Estimates from a network trained on simulations for known or invented materials (not simulated directly).

ML-r²SCAN with HSE06 band edges gives a vacant Ca site in YCuCaSe2S [R-3m, rhombohedral] (optimal growth conditions for forming the defect) (remark: further charges may be stable) a formation energy with Fermi level in mid gap of 0.18 eV.

ML-r²SCAN predicts that amorphous Zn68Y20Si12 oxide (remark: a learned potential made the glass) has a formation energy of -2.36 eV/atom.

an ML model of a learned potential predicts that glassy SbSeS (atomic ratio Sb:Se:S = 19:18:63) has a density of 3.44 g/cm³.

ML-r²SCAN+rVV10 with HSE06 band edges predicts that the tetragonal Nb4N5 (100)/hexagonal MoS2 (0001) interface (remark: this method failed a lab check) has an electron barrier of 0.32 eV.

ML-r²SCAN predicts that a Si gate electrode on amorphous HfSiO4 (remark: a learned potential made the glass) has a unrelaxed work of separation of 1.38 J/m².

ML-HSE06 + spin-orbit coupling gives Al0.75Ga0.25As/In0.5625Al0.4375P on GaAs(001) (remark: this method failed a lab check) a hole barrier from the first layer into the second of 0.29 eV.

ML-r²SCAN predicts that glassy Al–Si–La–O (18.1 at.% Al, 11.3 at.% Si, 8.3 at.% La and 62.3 at.% O) (remark: a learned potential made the glass) has a formation energy of -3.22 eV/atom.

ML-r²SCAN+rVV10 predicts that Sn3NiCa3 [C2/m, monoclinic] has a formation energy of -0.64 eV/atom.